Properties predicted by machine learning (not calculations).

[ML-r²SCAN+rVV10 with HSE06 band edges] TiS2–single-layer α-In2Se3 (octahedral In down) interface (remark: this method failed a lab check): electron barrier = 0.47 eV
[ML-r²SCAN+rVV10 with HSE06 band edges] Td-WTe2–single-layer MoS2 interface (remark: this method failed a lab check): electron barrier = 0.52 eV
[ML-r²SCAN+rVV10 with HSE06 band edges] 1T-TaSe2–single-layer BiOBr interface (remark: this method failed a lab check): electron barrier = 0.17 eV
[ML-r²SCAN+rVV10 with HSE06 band edges] TiTe2–single-layer GeSe interface (remark: this method failed a lab check): electron barrier = 1.62 eV
[ML-r²SCAN+rVV10 with HSE06 band edges] Cu(111)–single-layer ZrS3 interface (remark: this method failed a lab check): electron barrier = 0.15 eV
[ML-r²SCAN+rVV10 with HSE06 band edges] Sn(100)–single-layer Bi2Se3 interface (remark: this method failed a lab check): electron barrier = -0.78 eV
[ML-r²SCAN+rVV10 with HSE06 band edges] Ca2N–single-layer WSe2 interface (remark: this method failed a lab check): electron barrier = 0.58 eV
[ML-r²SCAN+rVV10 with HSE06 band edges] Mg(0001)–single-layer arsenene interface (remark: this method failed a lab check): electron barrier = 0.56 eV
[ML-r²SCAN+rVV10 with HSE06 band edges] monolayer α-In2Se3 (tetrahedral In down) on Al(111) (remark: this method failed a lab check): electron barrier = 0.22 eV
[ML-r²SCAN+rVV10 with HSE06 band edges] monolayer GaSe on Ru(10-11) (remark: this method failed a lab check): electron barrier = 0.96 eV
[ML-r²SCAN+rVV10 with HSE06 band edges] Ta(110)–single-layer WSSe (S side down) interface (remark: this method failed a lab check): electron barrier = 0.69 eV
[ML-r²SCAN+rVV10 with HSE06 band edges] monolayer MoTe2 on Ag(111) (remark: this method failed a lab check): electron barrier = 0.42 eV